A fitted model's guesses for real and hypothetical materials:

Compound	Symmetry	Case	Theory	Remark	Result
Y6AlAg2Se5S3	Fdd2, no. 43	-	ML-r²SCAN+rVV10	-	enthalpy of formation -1.78 eV/atom
K2CdPt3I2O15	R-3, no. 148	-	ML-HSE06	-	ion-clamped dielectric constant 3.88
SrCa2Zn3Sb4	P63mc, no. 186	-	ML-r²SCANh	-	predicted band gap Eg 0.53 eV
amorphous (ZnO)0.68(SnO2)0.289(Ga2O3)0.031	-	-	ML-r²SCAN+rVV10	a learned potential made the glass	Young's modulus of elasticity 108 GPa
film of NbN(10-11) [P-6m2] on BaSe3(101) [P-421m]	-	-	ML-r²SCAN+rVV10 with HSE06 band edges	this method failed a lab check	n-type Schottky barrier height 0.75 eV
In0.5Al0.5As0.0625P0.9375/GaAsP (P fraction 0.5) heterojunction, pseudomorphic on GaAs(001)	-	-	ML-HSE06 with spin–orbit coupling	this method failed a lab check	Ec(GaAs0.5P0.5) - Ec(In0.5Al0.5As0.0625P0.9375) 0.10 eV
FeSi4As4	P1, no. 1	substitutional O impurity at the As site (O_As)	ML-r²SCAN with HSE06 band edges	further charges may be stable	(0/1+) thermodynamic transition level above the valence band edge 1.31 eV
Ge4O7	P42/m, no. 84	(100)-oriented surface	ML-r²SCAN	-	valence band maximum below the vacuum level 6.98 eV
BeGeP2	I-42d, no. 122	-	ML-HSE06 with spin-orbit coupling	-	predicted band gap Eg 1.52 eV
SrCuMnSe3	P21/m, no. 11	-	ML-r²SCAN	-	plasma frequency 1.53 eV
LiGeSi2As3	R-3m, no. 166	-	ML-r²SCAN	-	predicted band gap Eg 0.60 eV
ordered Ga1.75Al0.25S3	P-1, no. 2	vacant S site (Va_S), Δμ at the growth limit of lowest defect ΔHf	ML-r²SCAN with HSE06 band edges	further charges may be stable	energy of defect formation with the Fermi level at the gap centre 1.07 eV
LiNbO3	R-3, no. 148	substitutional N impurity at the O site (N_O), Δμ at the growth limit of lowest defect ΔHf	ML-r²SCAN with HSE06 band edges	further charges may be stable	energy of defect formation with the Fermi level at the gap centre 2.18 eV
C7H7NO5U	P-1	-	ML-r²SCAN+rVV10	-	predicted band gap Eg 2.52 eV
BAs	F-43m, no. 216	As self-interstitial (As_i), Δμ at the growth limit of lowest defect ΔHf	ML-r²SCAN with HSE06 band edges	further charges may be stable	energy of defect formation with the Fermi level at the gap centre 7.80 eV
N-terminated diamond(111) contacted by SrSi	-	-	ML-r²SCAN	-	energy per unit interface area 3.65 J/m2